Surrogate-model predictions

ML-estimated hybrid DFT (HSE06) gives a calcium-on-hafnium substitution next to vanadium at an interstitial site in monoclinic HfO2 (space group P21/c) (remark: shallow levels aren't counted) a transition level above valence band (-2/-3) of 5.39 eV. surrogate HSE06 predicts that lanthanum substituting for aluminum next to tellurium in place of one oxygen atom in θ-Al2O3 (remark: shallow levels aren't counted) has a +2/+1 ionization level above the VBM of 1.78 eV.